1. Pa6Fe9CoIr2 (R-3): ML-r²SCAN (remark: without LO-TO splitting) top zone-centre optical mode 265 cm⁻¹